ML estimates for known or invented materials (not simulated directly).

Within ML-r2SCAN+rVV10, a-Ge18Se60S22 (at.%) (remark: a learned potential made the glass) is found to have a mean bond length of 2.321 Å.
Within ML-r2SCAN+rVV10, a-HfO2–Nb2O5 (87 mol% HfO2, 13 mol% Nb2O5) (remark: a learned potential made the glass) is found to have a mean bond length of 2.081 Å.
a-(ZnO)0.69(MgO)0.18(ZrO2)0.13 was studied in ML-r2SCAN+rVV10 (remark: a learned potential made the glass), where its mean bond length equals 2.010 Å.
Within ML-r2SCAN+rVV10, amorphous Ge93Ni7 oxynitride with 33% N (remark: a learned potential made the glass) is found to have a mean bond length of 1.860 Å.
Within ML-r2SCAN+rVV10, a-(HfO2)0.549(Al2O3)0.22(SiO2)0.232 (remark: a learned potential made the glass) is found to have a mean bond length of 1.944 Å.
amorphous Li54Sn32W14 oxide was studied in ML-r2SCAN+rVV10 (remark: a learned potential made the glass), where its mean bond length equals 2.011 Å.
amorphous Si86Ti14 oxynitride with 15% N was studied in ML-r2SCAN+rVV10 (remark: a learned potential made the glass), where its mean bond length equals 1.692 Å.
a-BO0.66N0.56 was studied in ML-r2SCAN+rVV10 (remark: a learned potential made the glass), where its mean bond length equals 1.459 Å.